Estimates, from a fitted model

# ML-estimated bulk modulus K [GPa]; ML-estimated highest optical phonon frequency [cm⁻¹]; ML-estimated Debye temperature [K]
AsCa$_{2}$O$_{6}$Sc: 165 799 634
Sr$_{2}$MgSn$_{2}$O$_{7}$: 145 742 496
AlB: 137 809 745
MgP$_{2}$O$_{4}$: 52 1097 469
Zr$_{2}$AlN: 157 524 537
TeP: 25.8 334 195
Cd$_{0.04}$Ru$_{0.96}$S$_{1.97}$: 183 458 524
Sn$_{7}$Tl: 47.1 130 155
LaCa$_{0.37}$Ga$_{0.63}$O$_{3}$: 147 692 448
Gd6Hf6In4O27: 166 756 421
SrLa$_{2}$In$_{2}$O$_{7}$: 136 666 413
Sc$_{2}$Rh: 97 246 235
Be$_{39}$Ga$_{8}$Co: 122 742 770
Ba$_{0.12}$Cr$_{0.88}$: 95 330 367
Ti$_{2}$Al$_{2}$O$_{7}$: 155 915 680
Yb$_{2}$Pd$_{21}$Sb$_{6}$: 147 227 233
Cs$_{3}$(Ag$_{4}$Se$_{3}$)$_{2}$: 31.2 176 143
Er$_{2}$CuS$_{4}$: 80 348 261
EuPt3S4: 112 372 224
SrCu$_{4}$: 72 218 261
Ti2ReO6: 214 780 595
V$_{2}$S: 155 431 513
Nb$_{2}$Cu$_{2.7}$Cd$_{0.3}$O$_{8}$: 95 842 385
Mg$_{0.975}$Al$_{0.102}$Ge$_{0.8943}$Si$_{0.0277}$O$_{2.974}$: 152 896 655
CrSnO$_{4}$: 207 776 575
Sr3Ge9B36C: 142 1067 771
NdFePO$_{0.8}$F$_{0.2}$: 110 519 366
ErSnGe$_{0.97}$Mo$_{0.03}$: 76 215 258
KAl$_{0.5}$Ga$_{0.5}$Te$_{2}$: 19.6 318 167
SmFeS$_{3}$: 81 358 308
tetragonal mercury gallium telluride [I$\bar{4}$2m]: 32.8 216 177
CrSiSe$_{3}$: 42.2 563 262